Throughout this document, values are a machine-learned model's estimates of what the named functional would produce, not calculations or measurements. Some random noise has been added.

Estimated binding energy (energy cost of separating the pair) for neutral pair from neutral constituents for a complex of an interstitial Cr atom and an Al-on-Ga substitution (Cr_i–Al_Ga) in gallium phosphide (GaP) (estimated HSE06 hybrid DFT): about 0.2 eV.
For Mo on Si's site next to interstitial vanadium in 3C-SiC (F-43m), estimated HSE06 hybrid DFT gives the binding energy (positive if they attract) (between neutral defects) as 3.25 eV.
For a Re atom occupying an In lattice site neighboring a Se atom occupying a P lattice site in zinc-blende InP (F-43m, no. 216), the estimated HSE06 hybrid DFT complex binding energy (neutral pair from neutral constituents, energy cost of separating the pair) is 0.2 eV.
The estimated HSE06 hybrid DFT value of the binding energy for neutral pair from neutral constituents (energy released on pairing) for the Mo$_{B}$-Cl$_{i}$ complex in c-BN is about 1.0 eV.
When a nitrogen–bismuth defect pair (Nᵢ–Bi_{O}) in α-OSn (P4/nmm) is treated with estimated HSE06 hybrid DFT, the pairing energy (> 0 is attractive) for neutral defects is 0.7 eV.
Going by estimated HSE06 hybrid DFT, the complex binding energy (neutral pair from neutral constituents, energy released on pairing) for a complex of a Na interstitial and a Te-on-As substitution in zinc-blende boron monoarsenide should be 0.8 eV.
Turning to the Mg–Ag complex (Mg_Si–Ag_i) in 4H-SiC, the estimated HSE06 hybrid DFT complex binding energy (neutral pair from neutral constituents, energy released on pairing) amounts to 4.71 eV.
In the case of gold substituting for tungsten next to calcium substituting for tungsten in 2H-tungsten(IV) sulfide, the binding energy (positive if they attract) (between neutral defects) from estimated HSE06 hybrid DFT is about 0.5 eV.
The estimated HSE06 hybrid DFT functional places the binding energy (positive if they attract) (between neutral defects) for a cadmium–silicon defect pair (Cd_{Sn}–Si_{O}) in rutile SnO2 at about 3.7 eV.
If estimated HSE06 hybrid DFT is used for a pair of adjacent defects in WSe₂ monolayer comprising the Nb_W substitutional defect and an adsorbed hydrogen atom (remark: all defects neutral), the resulting defect-pair binding energy is about 2.3 eV.
The defect-pair binding energy obtained with estimated HSE06 hybrid DFT for the ruthenium adatom as a nearest neighbour of copper substituting for W in WS₂ monolayer (remark: all defects neutral) is 4.3 eV.
For interstitial N next to interstitial Pd in 3C-SiC (F-43m), estimated HSE06 hybrid DFT gives the association energy (neutral pair from neutral constituents, positive if bound) as about 2.47 eV.
If you need the neutral-pair binding energy (positive when the pair is more stable than its separate neutral parts) for the arsenic-on-Se substitution immediately neighbouring copper substituting for W in WSe₂ monolayer, estimated HSE06 hybrid DFT gives about 0.6 eV.
The predicted complex binding energy for neutral pair from neutral constituents (energy cost of separating the pair) for the Ga–vacancy complex (GaLa–VO) in hexagonal lanthanum sesquioxide, using estimated HSE06 hybrid DFT, is about 0.4 eV.
Estimated HSE06 hybrid DFT puts the binding energy (positive if bound) for neutral pair from neutral constituents for the Cu–N complex (Cu_i–N_O) in rutile TiO2 at about 2.61 eV.
For a complex of a single molybdenum adatom and the V_Se defect at nearest-neighbour separation in MoSe₂ monolayer (remark: all defects neutral), estimated HSE06 hybrid DFT gives the pairwise binding energy as about 2.5 eV.
Modelling V_Ge-In_Ge in rutile germanium(IV) oxide (#136) with estimated HSE06 hybrid DFT, one finds that the pairing energy (energy released on pairing) for neutral defects is 1.5 eV.
